Estimated by a model fitted to DFT

Compound  Functional  Remark  Work of separation [J/m²]
Pmmn CuTe(001) on P-3m1 CaMg2Sb2(0001)  surrogate r2SCAN+rVV10  this method failed a lab check: work of separation  0.4
chalcopyrite-type CuPN₂(101)/tetragonal germanium dioxide (100) interface  surrogate r2SCAN+rVV10  -  1.2
orthorhombic diniobium carbide (011)/monoclinic manganese phosphorus trisulfide (001) interface  surrogate r2SCAN+rVV10  this method failed a lab check: work of separation  1.8
tetragonal titanium trialuminide (112)/rhombohedral diyttrium carbide (10-14) interface  surrogate r2SCAN+rVV10  -  2.2
orthorhombic Y₃Ge₄(001)/orthorhombic zirconium pentatelluride (021) interface  surrogate r2SCAN+rVV10  -  1.4
orthorhombic LaRh(001)/orthorhombic Pd₂B(101) interface  surrogate r2SCAN+rVV10  -  3
orthorhombic Ir₂Si(100)/cubic lithium sulfide (110) interface  surrogate r2SCAN+rVV10  this method failed a lab check: work of separation  1.4
hexagonal Ta₂AlC(0001)/MoSi2-type OsAl₂(101) interface  surrogate r2SCAN+rVV10  this method failed a lab check: work of separation  4.4
fcc aluminum(111)/tetragonal Ta₂Ni(101) interface  surrogate r2SCAN+rVV10  -  4.4
tetragonal tin(100)/trirutile magnesium antimonate (001) interface  surrogate r2SCAN+rVV10  this method failed a lab check: work of separation  1.8
CsCl-type LiTl(110)/anti-ThCr2Si2-type Gd₂BiO₂(001) interface  surrogate r2SCAN+rVV10  -  1.4
NiAl(110) on PbO(001) (litharge structure)  surrogate r2SCAN+rVV10  this method failed a lab check: a work of adhesion's change between two substrates  0.6
hexagonal SrPd₅(10-10)/trigonal zirconium ditelluride (0001) interface  surrogate r2SCAN+rVV10  -  1.4
cubic LaPb₃(110)/rhombohedral strontium cyanamide (01-12) interface  surrogate r2SCAN+rVV10  this method failed a lab check: work of separation  0.7
Pnma LaBO3(101) on P4/nmm Ba2OTe(001)  surrogate r2SCAN+rVV10  -  0.9
Pm-3m YZn(110) on Pm-3m PrB6(111)  surrogate r2SCAN+rVV10  -  2.2
vacancy-ordered double perovskite cesium zirconium chloride (111)/rhombohedral thallium bismuth sulfide (0001) interface  surrogate r2SCAN+rVV10  -  0.2
C15 ZrW₂(100)/cubic Co₂MnSi(110) interface  surrogate r2SCAN+rVV10  -  4.3
CsCl-type SmRh(110)/cuprite cuprous oxide (110) interface  surrogate r2SCAN+rVV10  this method failed a lab check: work of separation  2.8
Nb(110) on ReB2(10−10) (rhenium diboride structure)  surrogate r2SCAN+rVV10  this method has passed no lab check, and failed one on pairs that react  5.4
orthorhombic platinum silicide (101)/hexagonal aluminum diboride (0001) interface  surrogate r2SCAN+rVV10  -  3
MAX-phase Ti₂AlN(0001)/WC-type zirconium monotelluride (11-20) interface  surrogate r2SCAN+rVV10  -  3
indium monoselenide (0001) (P6₃/mmc)/trigonal tellurium(10-10) interface  surrogate r2SCAN+rVV10  -  0.2
spinel zinc thioaluminate (100)/cubic strontium oxide (100) interface  surrogate r2SCAN+rVV10  -  0.7